Estimated by a model fitted to DFT

When the Cd_Mg substitutional defect and the Mg vacancy on neighbouring sites in rock-salt MgO is calculated with surrogate HSE06, the binding energy in the neutral charge state is 1.36 eV.
When a complex of molybdenum at a gallium site and an extra, interstitial beryllium atom in wurtzite GaN is calculated with ML-estimated HSE06 (remark: shallow levels aren't counted), the +5/+4 level relative to the VBM is 0.07 eV.
We ran ML-HSE06 on the Pd_Si-Pt_Si complex in diamond cubic Si in Fd-3m (remark: shallow levels aren't counted) and found that its energy of the -1/-2 transition above the valence band top is 1.05 eV.
When interstitial Ni diffusion in BAs in F-43m (zinc-blende, charge +1) is calculated with ML-r2SCAN, the activation energy for migration is 1.14 eV.
We ran surrogate HSE06 on Al occupying one Zr site immediately neighbouring one Ge atom in place of a host Si atom in zircon, ZrSiO4 and found that its energy lowering upon pairing, Al_Zr(0) + Ge_Si(0) → Al_Zr–Ge_Si(0) is 0.27 eV.
We ran ML-estimated HSE06 on an Y_Hf substitution next to interstitial Be in monoclinic HfO2 and found that its energy gain upon Y_Hf(-1) + Be_i(0) → Y_Hf–Be_i(-1) is 0.16 eV.
We ran estimated r2SCAN on C_i^-2 in Si3N4 in P63/m (β-phase) and found that its diffusion barrier is 1.05 eV.
When a complex of a Li_Ga substitution and a missing As atom in zinc-blende GaAs in F-43m is calculated with estimated HSE06 (remark: shallow levels aren't counted), the +1/-1 level relative to the VBM is 0.47 eV.
When Ga on Si's site next to Te on Si's site in 4H-SiC is calculated with ML-estimated HSE06, the binding energy with the Fermi level at the valence band's top is 0.68 eV.
When mobile interstitial S in the -2 charge state in tetragonal ZrO2 is calculated with ML-predicted r2SCAN, the rate-limiting migration barrier is 1.24 eV.
When Si at a site normally held by N adjacent to a single Be atom replacing B in h-BN is calculated with ML-HSE06, the binding energy (positive if they attract) (between neutral defects) is 2.94 eV.
We ran ML-predicted HSE06 on Mn on In's site next to interstitial Na in bixbyite In2O3 and found that its neutral complex dissociation energy is 0.17 eV.